Output of a DFT surrogate for known or invented materials.

crystal  space group  case  theory  remark  result
film of tetragonal TaO2(110) on tetragonal LuVO4(110)  -  -  ML-r2SCAN+rVV10  this method failed a lab check  work per unit area to separate the interface into two free surfaces 1.5 J m⁻²
Zn6AuRh  No. 69  (101) surface plane  ML-DFT (r2SCAN)  -  surface energy per unit area 1.1 J m⁻²
amorphous Al0.5Pr0.5O1.09N0.27 on 4H-SiC  -  -  ML-r2SCAN with hybrid band edges  a learned potential made the glass; this method failed a lab check; 4f levels left out  electron tunneling barrier 0.4 eV
Mn3Ti on amorphous Al2O3  -  -  ML-DFT (r2SCAN)  a learned potential made the glass  work of adhesion W_ad for rigid separation 3.0 J m⁻²